Output of a DFT surrogate for possibly hypothetical materials:

AlMnB₄ (Pbam), (110)-oriented surface by ML-r²SCAN -> work function 4.7 eV
K2InNpO6 (Fm-3m), (311) surface by ML-r²SCAN -> ionisation energy 5.0 eV
double-layer LuCuP₂Se₆ by ML-r2SCAN+rVV10 (remark: this method failed a lab check) -> ideal work of separation 0.26 J m⁻²
In₃₁YTe₃₂S₁₆ (Cm) by ML-HSEsol -> estimated bandgap energy 1.7 eV